Machine-learning estimates, not calculations

ML-r2SCAN+rVV10 gives orthorhombic Nb₂C(100) on top of cubic ZrN(100) a work of separation of 3.33 J m⁻².
ML-r2SCAN+rVV10 predicts that P21/m TaSe3(10-2) on P21/m TaS3(10-2) has a work of separation of 0.37 J m⁻².
ML-r2SCAN+rVV10 gives tetragonal CoPt(100) on top of body-centered tetragonal In(101) a work of separation of 2.9 J m⁻².
ML-r2SCAN+rVV10 gives cubic CuI(111)B on top of trigonal BaMg₂Sb₂(0001) a work of separation of 0.57 J m⁻².
ML-r2SCAN+rVV10 gives Pnma SrTa2O6(001) on C2/c ZrMo2O8(001) a work of separation of 1.05 J m⁻².
ML-r2SCAN+rVV10 gives Al₃Sc(111) on top of orthorhombic perovskite-structured SrSnO₃(001) (remark: this method failed a lab check: a work of adhesion's change between two substrates) a work of separation of 3.09 J m⁻².
ML-r2SCAN+rVV10 gives orthorhombic Y₄C₅(010) on top of trigonal SrMg₂As₂(0001) (remark: this method failed a lab check: work of separation) a work of separation of 1.65 J m⁻².
ML-r2SCAN+rVV10 gives Fm-3m Rh2P(100) on P6/mmm LaZn5(0001) a work of separation of 4.09 J m⁻².
ML-r2SCAN+rVV10 gives rhombohedral Ti₅Al₂C₃(0001) on top of hexagonal Zr₅Ge₃(101̄0) a work of separation of 3.84 J m⁻².
ML-r2SCAN+rVV10 gives P63/mmc Tm(0001) on Cmcm YSi(111) a work of separation of 2.31 J m⁻².
ML-r2SCAN+rVV10 predicts that bcc W(110) on top of orthorhombic Pd₂B(101) has a work of separation of 4.37 J m⁻².
ML-r2SCAN+rVV10 predicts that CsCl-type ThTe(110) on top of orthorhombic Y₃TaO₇(100) (remark: this method failed a lab check: work of separation) has a work of separation of 1.52 J m⁻².